1. ScMn6Ge6 (Immm): ML-r2SCAN meta-GGA shear modulus 89 GPa
2. amorphous In17Sb10Si36Te37: ML-r2SCAN+rVV10 (remark: a learned potential made the glass) formation energy 0.00 eV atom⁻¹
3. CuPd(110) on a fluorite-type ThO2(111) substrate: ML-r2SCAN+rVV10 (remark: this method failed a lab check) ideal work of separation 1.25 J m-2
4. BiCuO2 (P21/m), Pb on Bi's site, in the growth that favours it most: ML-r2SCAN+rVV10 with HSE06 band edges (remark: further charges may be stable) formation energy (EF = Eg/2) 0.41 eV